ML estimates (not first-principles results):

At the ML-r2SCAN+rVV10 with HSE06 band edges level, Zn(0001)/Bi2Se3(0001) (remark: this method failed a lab check) shows a barrier height ΦBn of -0.96 eV. According to ML-r2SCAN+rVV10 with HSE06 band edges, Fm-3m ZrN(100) on Pnma CaTiO3(001) (remark: this method failed a lab check) has a barrier height ΦBn of 0.19 eV. According to ML-r2SCAN+rVV10 with HSE06 band edges, CuAu(110)/CaPtO3(110) (remark: this method failed a lab check) has a barrier height ΦBn of 2.11 eV. At the ML-r2SCAN+rVV10 with HSE06 band edges level, Ti3AlC2(0001)/Bi2Te3(0001) (remark: this method failed a lab check) shows a barrier height ΦBn of -0.73 eV.